Approximate values from a learned model for materials that may not exist (not calculations).

* YB6(110)/In2Si2O7(010) interface: ML-r2SCAN+rVV10 (remark: this method failed a lab check) separation work 2.5 J m-2
* CuGaS2(110)/InF3(10-14) interface: ML-r2SCAN+rVV10 (remark: this method failed a lab check) separation work 1.1 J m-2